# Properties predicted by machine learning for real and hypothetical materials

ML-r2SCAN run on SrTiAlGa3Pt (Pnma, no. 62) finished: Young's modulus = 127 GPa
ML-r2SCAN+rVV10 run on H20C12ClO4F3 (P-1, no. 2) finished: Young's modulus = 14 GPa
ML-r2SCAN+rVV10 run on Ti4SnC3 (P63/mmc, no. 194) finished: Young's modulus = 342 GPa
ML-r2SCAN run on Ag2CuPtS4 (Pbam, no. 55) finished: Young's modulus = 51 GPa
ML-r2SCAN run on La3Cu2Te2 (Immm, no. 71) finished: Young's modulus = 63 GPa
ML-PBEsol run on TiRe3N6 (P63/mcm) finished: Young's modulus = 369 GPa
ML-r2SCAN run on Ba2ZnSeO6 (Fm-3m, no. 225) finished: Young's modulus = 173 GPa
ML-r2SCAN run on Fe11B18O2 (Immm) finished: Young's modulus = 387 GPa